- ScRh₆As₄ in #174: ML-r2SCAN meta-GGA cohesive energy 5.07 eV/atom
- Ag₂ZnSiSe₂S₂ in #5: ML-r2SCAN+rVV10 cohesive energy 3.52 eV/atom